Estimates, from a fitted model

Columns: ML-estimated band gap [eV]; ML-estimated hardness [GPa]
Ca0.9Ag0.1F2: 5.47 3.07
Al0.71In0.29P0.45Sb0.55: 1.61 4.60
As0.2Te0.8PRu: 0.83 9.0
La2N4OPd2: 1.14 7.8
F7RbTi2: 5.89 3.67
Li6Ge6O24H12: 5.89 2.78
Cd0.6Hg2.4AsSe4Br: 2.06 0.97
Au2Cl3Cs3I6 (P-3m1, No. 164): 1.41 0.68